Machine-learning estimates for real and hypothetical materials (not first-principles results)

Fe2Ni9Zn [P4/mmm], (111) surface | an ML model of the study of adsorption in HSE06 (starting from r2SCAN's structures) | adsorption energy of H by HSE06 -0.76 eV
(0001) SnPt6Ti surface [#166] | ML-RPBE | adsorption energy of CH3 by RPBE 0.86 eV
(11-20) FeRhSi surface [#156] | ML-RPBE | adsorption energy of O by RPBE -0.10 eV
(001) ZnCo6Si surface [#123] | ML-RPBE | adsorption energy of O by RPBE -0.09 eV
(110) FeNaCl14 surface [#1] | an ML model of the study of adsorption in HSE06 (starting from r2SCAN+rVV10's structures) | adsorption energy of H by HSE06 -0.16 eV
(001) Cd2V9CaO26 surface [#129] | ML-RPBE | adsorption energy of S by RPBE 0.76 eV
(001) Li3Se2 surface [#113] | ML-r2SCAN | adsorption energy of OH by r2SCAN 0.69 eV
(1-11) Zn7Cu4Mn surface [#2] | ML-RPBE | adsorption energy of C by RPBE 3.28 eV